a-Lu$_{0.8}$Si$_{0.2}$O$_{1.6}$/germanium stack; ML-r2SCAN with hybrid band edges (remark: a learned potential made the glass; this method failed a lab check); electron injection barrier: 3.01 eV
a-Tm$_{0.7}$Si$_{0.3}$O$_{1.65}$/germanium stack; ML-r2SCAN with hybrid band edges (remark: a learned potential made the glass; this method failed a lab check; 4f levels left out); electron injection barrier: 3.17 eV
a-Y$_{0.9}$B$_{0.1}$O$_{1.5}$/gallium nitride stack; ML-r2SCAN with hybrid band edges, after melting in r2SCAN (remark: this method failed a lab check); electron injection barrier: 1.61 eV
amorphous B0.6Ga0.4O1.5 on SiGe; ML-r2SCAN with hybrid band edges (remark: a learned potential made the glass; this method failed a lab check); electron injection barrier: 1.71 eV
a-B$_{0.9}$Nb$_{0.1}$O$_{1.6}$/4H-SiC stack; ML-r2SCAN with hybrid band edges (remark: a learned potential made the glass; this method failed a lab check); electron injection barrier: 1.72 eV
a-Nb$_{0.7}$Ge$_{0.3}$O$_{2.35}$/4H-SiC stack; ML-r2SCAN with hybrid band edges (remark: a learned potential made the glass; this method failed a lab check); electron injection barrier: 0.14 eV
a-LuO$_{1.09}$N$_{0.27}$/single-layer tungsten diselenide stack; ML-r2SCAN with hybrid band edges (remark: a learned potential made the glass; this method failed a lab check); electron injection barrier: 2.24 eV
amorphous Mg0.6In0.4O1.2 on 4H-SiC; ML-r2SCAN with hybrid band edges (remark: a learned potential made the glass; this method failed a lab check); electron injection barrier: -1.67 eV